* Ho3Rh7Au2 (R-3m): ML-r2SCAN meta-GGA worst-axis ρ0λ 23 ×10⁻¹⁶ Ω m²
* FeNi2Pt6 (Fmmm): ML-r2SCAN meta-GGA worst-axis ρ0λ 11 ×10⁻¹⁶ Ω m²
* Fe3Ni4Cd (Pmmm): ML-r2SCAN meta-GGA worst-axis ρ0λ 13 ×10⁻¹⁶ Ω m²
* Mg9Zr2Sc6Tl12Cu3Pd4 (Cmce): ML-r2SCAN meta-GGA worst-axis ρ0λ 56 ×10⁻¹⁶ Ω m²
* MgNb2Se6 (P4_2/mnm): ML-r2SCAN meta-GGA worst-axis ρ0λ 267 ×10⁻¹⁶ Ω m²
* BaTi2Zn6 (P4/mmm): ML-r2SCAN meta-GGA worst-axis ρ0λ 70 ×10⁻¹⁶ Ω m²
* TiNb3Ga2Co2 (P3m1): ML-r2SCAN meta-GGA worst-axis ρ0λ 38 ×10⁻¹⁶ Ω m²
* LaZrIn2 (P4/mmm): ML-r2SCAN meta-GGA worst-axis ρ0λ 25 ×10⁻¹⁶ Ω m²
* CuRu2IrC (P4/mmm): ML-r2SCAN meta-GGA worst-axis ρ0λ 11 ×10⁻¹⁶ Ω m²
* Ni4AuAl (C2/m): ML-r2SCAN meta-GGA worst-axis ρ0λ 11 ×10⁻¹⁶ Ω m²
* SrCuGe4Pt2Rh2 (P4/nmm): ML-r2SCAN meta-GGA worst-axis ρ0λ 32 ×10⁻¹⁶ Ω m²
* Ca3Ta3WN8 (R-3m): ML-r2SCAN meta-GGA worst-axis ρ0λ 35 ×10⁻¹⁶ Ω m²
* Ca3TeIn3Ge2 (P-62m): ML-r2SCAN meta-GGA worst-axis ρ0λ 34 ×10⁻¹⁶ Ω m²
* ScSr2Zn10 (Fmmm): ML-r2SCAN meta-GGA worst-axis ρ0λ 20 ×10⁻¹⁶ Ω m²
* Hf9Nb3Ga8Pd16 (P-3m1): ML-r2SCAN meta-GGA worst-axis ρ0λ 41 ×10⁻¹⁶ Ω m²
* Y2LaGe6 (P6/mmm): ML-r2SCAN meta-GGA worst-axis ρ0λ 18 ×10⁻¹⁶ Ω m²
* ZrMoB14 (Imma): ML-r2SCAN meta-GGA worst-axis ρ0λ 28 ×10⁻¹⁶ Ω m²
* Ca2In3 (P4/mbm): ML-r2SCAN meta-GGA worst-axis ρ0λ 23 ×10⁻¹⁶ Ω m²
* In4AsSe3 (R3m): ML-r2SCAN+rVV10 worst-axis ρ0λ 47 ×10⁻¹⁶ Ω m²
* Sc2CuRu3 (Cmmm): ML-r2SCAN meta-GGA worst-axis ρ0λ 13 ×10⁻¹⁶ Ω m²
* Y2ScPt4Al3 (P-4m2): ML-r2SCAN meta-GGA worst-axis ρ0λ 37 ×10⁻¹⁶ Ω m²
* Sc4PaS3 (Cmmm): ML-r2SCAN meta-GGA worst-axis ρ0λ 27 ×10⁻¹⁶ Ω m²
* Y2CrAlC (P4/mmm): ML-r2SCAN meta-GGA worst-axis ρ0λ 32 ×10⁻¹⁶ Ω m²
* Cu8Ru2Au (Imm2): ML-r2SCAN meta-GGA worst-axis ρ0λ 24 ×10⁻¹⁶ Ω m²